Surrogate-model predictions

Compound  Space group  Case  Method  Result
HfSiO4  I41/amd  Ge on Si's site next to P on Hf's site  ML-estimated HSE06  pair binding energy (positive means attraction) for Ge(Si)[0] + P(Hf)[+] -> (Ge(Si)-P(Hf))[+] 0.34 eV
zinc-blende SiGe  F-43m  interstitial C next to interstitial Mn, an ordered alloy  ML-estimated HSE06  pair binding energy (positive means attraction) for Cᵢ[-] + Mnᵢ[0] -> (Cᵢ-Mnᵢ)[-] 1.86 eV
indium gallium zinc oxide  P2/m  complex of an yttrium-on-indium substitution and the hydrogen interstitial, atomically ordered alloy  surrogate HSE06  pair binding energy (positive means attraction) for Fermi level at the valence band maximum 0.14 eV
diamond cubic elemental silicon  Fd-3m  complex of potassium at a substitutional site and a silicon interstitial  ML-HSE06  pair binding energy (positive means attraction) for neutral pair from neutral constituents 3.15 eV
cuprite red copper oxide  -  complex of a magnesium-on-copper substitution and a titanium-on-copper substitution  estimated HSE06  pair binding energy (positive means attraction) for Fermi level at the valence band maximum -0.26 eV
monoclinic hafnium(IV) oxide  -  complex of a silver-on-hafnium substitution and a carbon-on-oxygen substitution  ML-predicted HSE06  pair binding energy (positive means attraction) for Ag(Hf)[3-] + C(O)[+] -> (Ag(Hf)-C(O))[2-] 1.93 eV
wurtzite aluminium nitride  -  complex of a magnesium-on-aluminum substitution and a scandium-on-aluminum substitution  estimated HSE06  pair binding energy (positive means attraction) for Fermi level at the valence band maximum 0.04 eV
zinc-blende gallium monoarsenide  F-43m  complex of an arsenic-on-gallium antisite and an indium-on-gallium substitution  ML-estimated HSE06  pair binding energy (positive means attraction) for As(Ga)[0] + In(Ga)[0] -> (As(Ga)-In(Ga))[0] 0.08 eV
bixbyite diindium trioxide  Ia-3  complex of a calcium-on-indium substitution and a gallium-on-indium substitution  ML-HSE06  pair binding energy (positive means attraction) for Ca(In)[0] + Ga(In)[0] -> (Ca(In)-Ga(In))[0] 0.36 eV
2H-moly disulfide  P6₃/mmc  complex of a rhenium-on-molybdenum substitution and the chromium interstitial  ML-predicted HSE06  pair binding energy (positive means attraction) for Re(Mo)[0] + Crᵢ[+] -> (Re(Mo)-Crᵢ)[+] 0.47 eV
3C-carborundum  F-43m  complex of a boron-on-silicon substitution and a strontium-on-carbon substitution  surrogate HSE06  pair binding energy (positive means attraction) for neutral pair from neutral constituents 3.37 eV
alpha-quartz silicon(IV) oxide  P3₂21  complex of a phosphorus-on-silicon substitution and the copper interstitial  estimated HSE06  pair binding energy (positive means attraction) for P(Si)[+] + Cuᵢ[2+] -> (P(Si)-Cuᵢ)[3+] -2.03 eV
wurtzite beryllium monoxide  P6₃mc  complex of a calcium-on-beryllium substitution and an iodine-on-oxygen substitution  ML-predicted HSE06  pair binding energy (positive means attraction) for Fermi level in the middle of the gap 0.61 eV
α-Al2O3  R-3c  Se on O's site next to interstitial N  ML-HSE06  pair binding energy (positive means attraction) for Se(O)[0] + Nᵢ[-] -> (Se(O)-Nᵢ)[-] 0.03 eV
HfZrO4  Pc  Al on Zr's site next to interstitial Li, an ordered alloy  ML-HSE06  pair binding energy (positive means attraction) for Fermi level at the conduction band minimum 0.28 eV
monoclinic zirconium(IV) oxide  P2₁/c  complex of a gallium-on-zirconium substitution and a rhenium-on-zirconium substitution  surrogate HSE06  pair binding energy (positive means attraction) for neutral pair from neutral constituents 3.27 eV